Estimates, from a fitted model

For each compound: ML-estimated static dielectric constant; ML-estimated highest phonon frequency [wavenumbers]
Na5Y0.65Ga0.35O4 | 9.4 570
In2S1.8Se1.2 | 12.0 330
FeY2S4 (Fd-3m) | 11.9 360
InCrI6 | 7.6 230
Ca2CdSi2O7 | 10.6 1000
Pt2MoO5 | 11.0 850
CaYb4Ta4S17 | 20.1 400
Dy2S2Se (P-3m1) | 14.0 280